Estimates from a network trained on simulations for known or invented materials (not first-principles results):

ML-r²SCAN+rVV10 with HSE06 band edges run on cubic RbBr(110)/cubic Si(100) heterostructure finished: VBO (RbBr relative to Si) = -3.31 eV